crystal  functional  remark  result
Sr0.5Ca0.5Zr0.5Ti0.5O3/K0.5Na0.5TaO3 on K0.5Ag0.5Ta0.75Sb0.25O3(001)  an ML model of a dielectric-dependent hybrid + spin-orbit coupling  this method failed a lab check  hole barrier from Sr0.5Ca0.5Zr0.5Ti0.5O3 into K0.5Na0.5TaO3 -0.1 eV
β-AlInxGa1−xO3 (x = 0.5)/β-Al1.5In0.25Ga0.25O3 interface, strained to β-Al2O3 (−201)  an ML model of a dielectric-dependent hybrid + spin-orbit coupling  this method failed a lab check  hole barrier from β-AlIn0.5Ga0.5O3 into β-Al1.5In0.25Ga0.25O3 0.5 eV
SrHf0.25Ti0.75O3/KNbO3 on SrHfO3(001)  an ML model of a dielectric-dependent hybrid + spin-orbit coupling  this method failed a lab check  hole barrier from SrHf0.25Ti0.75O3 into KNbO3 -0.1 eV
SrSnO3/YxBi1−xScO3 (x = 0.5) interface, strained to SrTiO3 (001)  an ML model of a dielectric-dependent hybrid + spin-orbit coupling  this method failed a lab check  hole barrier from SrSnO3 into Y0.5Bi0.5ScO3 -1.8 eV
SrZrxSn1−xO3 (x = 0.75)/BaZrxSn1−xO3 (x = 0.25) interface, strained to BaSnO3 (001)  an ML model of a dielectric-dependent hybrid + spin-orbit coupling  this method failed a lab check  hole barrier from SrZr0.75Sn0.25O3 into BaZr0.25Sn0.75O3 0.0 eV
β-AlInxGa1−xO3 (x = 0.5)/β-(AlxGa1−x)2O3 (x = 0.75) interface, strained to β-Al0.5In0.5GaO3 (010)  an ML model of a dielectric-dependent hybrid + spin-orbit coupling  this method failed a lab check  hole barrier from β-AlIn0.5Ga0.5O3 into β-Al1.5Ga0.5O3 0.1 eV
β-(InxGa1−x)2O3 (x = 0.25)/β-Al0.5In0.25Ga1.25O3 interface, strained to β-In0.5Ga1.5O3 (010)  an ML model of a dielectric-dependent hybrid + spin-orbit coupling  this method failed a lab check  hole barrier from β-In0.5Ga1.5O3 into β-Al0.5In0.25Ga1.25O3 -0.1 eV
β-Al1.5In0.5O3/β-AlIn0.5Ga0.5O3 on β-Al0.75Ga1.25O3(001)  an ML model of a dielectric-dependent hybrid + spin-orbit coupling  this method failed a lab check  hole barrier from β-Al1.5In0.5O3 into β-AlIn0.5Ga0.5O3 -0.3 eV
β-Al1.5In0.25Ga0.25O3/β-(AlxGa1−x)2O3 (x = 0.375) interface, strained to β-Al0.5In0.5GaO3 (010)  an ML model of a dielectric-dependent hybrid + spin-orbit coupling  this method failed a lab check  hole barrier from β-Al1.5In0.25Ga0.25O3 into β-Al0.75Ga1.25O3 -0.2 eV
PbHfO3/BiScxIn1−xO3 (x = 0.25) interface, strained to LaScO3 (001)  an ML model of a dielectric-dependent hybrid + spin-orbit coupling  this method failed a lab check  hole barrier from PbHfO3 into BiSc0.25In0.75O3 0.0 eV
KTaO3/LaxBi1−xGaO3 (x = 0.5) interface, strained to SrTiO3 (001)  an ML model of a dielectric-dependent hybrid + spin-orbit coupling  this method failed a lab check  hole barrier from KTaO3 into La0.5Bi0.5GaO3 -0.9 eV
PbHfxSn1−xO3 (x = 0.25)/K0.5Na0.5Ta0.75Nb0.25O3 interface, strained to SrTiO3 (001)  an ML model of a dielectric-dependent hybrid + spin-orbit coupling  this method failed a lab check  hole barrier from PbHf0.25Sn0.75O3 into K0.5Na0.5Ta0.75Nb0.25O3 0.8 eV
SrHfO3/BiScO3 interface, strained to SrTiO3 (001)  an ML model of a dielectric-dependent hybrid + spin-orbit coupling  this method failed a lab check  hole barrier from SrHfO3 into BiScO3 -1.4 eV
β-Ga2O3/β-(AlxGa1−x)2O3 (x = 0.625) interface, strained to β-Al1.25In0.5Ga0.25O3 (010)  an ML model of a dielectric-dependent hybrid + spin-orbit coupling  this method failed a lab check  hole barrier from β-Ga2O3 into β-Al1.25Ga0.75O3 0.1 eV
YxBi1−xScO3 (x = 0.5)/YInO3 interface, strained to SrTiO3 (001)  an ML model of a dielectric-dependent hybrid + spin-orbit coupling  this method failed a lab check  hole barrier from Y0.5Bi0.5ScO3 into YInO3 0.8 eV
SrZrO3/BaxCa1−xTiO3 (x = 0.5) interface, strained to LaGaO3 (001)  an ML model of a dielectric-dependent hybrid + spin-orbit coupling  this method failed a lab check  hole barrier from SrZrO3 into Ba0.5Ca0.5TiO3 -0.7 eV
LaScO3/LaAlO3 on Ca0.5Pb0.5SnO3(001)  an ML model of a dielectric-dependent hybrid + spin-orbit coupling  this method failed a lab check  hole barrier from LaScO3 into LaAlO3 -0.2 eV
SrSnO3/SrHfO3 interface, strained to SrTiO3 (001)  an ML model of a dielectric-dependent hybrid + spin-orbit coupling  this method failed a lab check  hole barrier from SrSnO3 into SrHfO3 -0.3 eV
LaScO3/KxNa1−xSbO3 (x = 0.5) interface, strained to SrHfO3 (001)  an ML model of a dielectric-dependent hybrid + spin-orbit coupling  this method failed a lab check  hole barrier from LaScO3 into K0.5Na0.5SbO3 0.2 eV
BaHfxTi1−xO3 (x = 0.5)/BaHfxSn1−xO3 (x = 0.5) interface, strained to SrZrO3 (001)  an ML model of a dielectric-dependent hybrid + spin-orbit coupling  this method failed a lab check  hole barrier from BaHf0.5Ti0.5O3 into BaHf0.5Sn0.5O3 0.5 eV
β-(InxGa1−x)2O3 (x = 0.25)/β-Al1.25In0.25Ga0.5O3 interface, strained to β-In0.25Ga1.75O3 (010)  an ML model of a dielectric-dependent hybrid + spin-orbit coupling  this method failed a lab check  hole barrier from β-In0.5Ga1.5O3 into β-Al1.25In0.25Ga0.5O3 0.1 eV
KTa0.5Sb0.5O3/SrHfO3 on GdScO3(001)  an ML model of a dielectric-dependent hybrid + spin-orbit coupling  this method failed a lab check  hole barrier from KTa0.5Sb0.5O3 into SrHfO3 -0.2 eV
PbTiO3/KNbO3 interface, strained to LSAT (001)  an ML model of a dielectric-dependent hybrid + spin-orbit coupling  this method failed a lab check  hole barrier from PbTiO3 into KNbO3 1.3 eV
β-Al0.75In0.5Ga0.75O3/β-(AlxIn1−x)2O3 (x = 0.75) interface, strained to β-Ga2O3 (001)  an ML model of a dielectric-dependent hybrid + spin-orbit coupling  this method failed a lab check  hole barrier from β-Al0.75In0.5Ga0.75O3 into β-Al1.5In0.5O3 0.4 eV
SrxCa1−xTiO3 (x = 0.5)/Sr0.5Ca0.5Zr0.75Ti0.25O3 interface, strained to SrTiO3 (001)  an ML model of a dielectric-dependent hybrid + spin-orbit coupling  this method failed a lab check  hole barrier from Sr0.5Ca0.5TiO3 into Sr0.5Ca0.5Zr0.75Ti0.25O3 0.6 eV
β-(AlxGa1−x)2O3 (x = 0.25)/β-Al0.75In0.5Ga0.75O3 interface, strained to β-Al0.25In0.25Ga1.5O3 (010)  an ML model of a dielectric-dependent hybrid + spin-orbit coupling  this method failed a lab check  hole barrier from β-Al0.5Ga1.5O3 into β-Al0.75In0.5Ga0.75O3 0.1 eV
β-(InxGa1−x)2O3 (x = 0.125)/β-(AlxIn1−x)2O3 (x = 0.75) interface, strained to β-Al1.25In0.25Ga0.5O3 (001)  an ML model of a dielectric-dependent hybrid + spin-orbit coupling  this method failed a lab check  hole barrier from β-In0.25Ga1.75O3 into β-Al1.5In0.5O3 0.3 eV
SrZr0.25Hf0.75O3/KTaO3 on Sr0.5Ca0.5ZrO3(001)  an ML model of a dielectric-dependent hybrid + spin-orbit coupling  this method failed a lab check  hole barrier from SrZr0.25Hf0.75O3 into KTaO3 -0.5 eV
β-In0.25Ga1.75O3/β-In0.5Ga1.5O3 on β-Al1.25In0.5Ga0.25O3(001)  an ML model of a dielectric-dependent hybrid + spin-orbit coupling  this method failed a lab check  hole barrier from β-In0.25Ga1.75O3 into β-In0.5Ga1.5O3 -0.1 eV
SrHfxTi1−xO3 (x = 0.5)/KNbO3 interface, strained to Ba0.5Pb0.5Sn0.5Ti0.5O3 (001)  an ML model of a dielectric-dependent hybrid + spin-orbit coupling  this method failed a lab check  hole barrier from SrHf0.5Ti0.5O3 into KNbO3 -0.3 eV
SrSn0.75Ge0.25O3/K0.5Ag0.5TaO3 on PrScO3(001)  an ML model of a dielectric-dependent hybrid + spin-orbit coupling  this method failed a lab check  hole barrier from SrSn0.75Ge0.25O3 into K0.5Ag0.5TaO3 -0.5 eV
KxNa1−xNbO3 (x = 0.5)/PbTiO3 interface, strained to K0.5Na0.5NbO3 (001)  an ML model of a dielectric-dependent hybrid + spin-orbit coupling  this method failed a lab check  hole barrier from K0.5Na0.5NbO3 into PbTiO3 -1.1 eV